# Machine-learning estimates for possibly hypothetical materials (not simulated directly)

When a (1 1 0) slab of CrGeSbO6 [P42nm] (from the bulk band edges) is calculated with ML-r²SCAN+U, the ionization potential is 7.77 eV.

When a (1 0 1) slab of Lu2Si2O7 [P43212] (from the bulk band edges) is calculated with ML-HSE, the ionization potential is 8.47 eV.